Predictions of a model fitted to DFT for possibly hypothetical materials.

TaCoZn [Cmcm]
functional: ML-DFT-r2SCAN
Fermi-level density of states: 0.483 per eV per atom

Sr2CuO2F [R-3m]
functional: ML-DFT-r2SCAN
conduction-band density-of-states effective mass: 1.66 mₑ

CuCrF5 [C2/m]
functional: ML-r2SCAN+U
hole density-of-states effective mass: 11.0 mₑ

Be2Si2As3P [C2]
functional: ML-DFT-r2SCAN
conduction-band density-of-states effective mass: 0.56 mₑ

Na2Al4Fe4Cu3Si2Pt16 [P-4m2]
functional: ML-DFT-r2SCAN
ε″ (interband, 0.5 eV): 51

Cs2AgNbS4 [Fddd], temperature: 300 K
functional: ML-r2SCAN+rVV10
percent of lattice heat conduction due to interband phonon tunneling: 23.5

V2WC [P6_3/mmc]
functional: ML-DFT-r2SCAN
stiffness matrix element C33: 504 GPa

Bi3ScO6 [R-3]
functional: ML-r2SCAN+rVV10
phonon free energy at 298 K: 6 meV per atom

Sr3Tc2O7 [I4/mmm]
functional: ML-r2SCAN shifted to the HSE06 gap
Abbe no.: 9.6

Sc6C5 [C2/m]
functional: ML-r2SCAN+rVV10
total density of states (TDOS) at EF: 0.433 per eV per atom

Na3Mg2TaO6 [C2/m]
functional: ML-r2SCAN with spin–orbit coupling
magnitude of the valence-band spin splitting: 0.00 meV

Cu8SnHg2Sb [Pn-3]
functional: ML-DFT-r2SCAN
AU: 0.127